Estimated by a model fitted to DFT

Calculations on Fm$\bar{3}$m Ir(111) on P6$_3$/mmc YSF(10$\bar{1}$0) with ML-r²SCAN+rVV10 (remark: this method failed a lab check: work of separation) yield a work of separation of 1.39 J/m². Calculations on Nb(110) on SrMoO4(001) (scheelite structure) with ML-r²SCAN+rVV10 (remark: this method failed a lab check: a work of adhesion's change between two substrates) yield a work of separation of 1.88 J/m².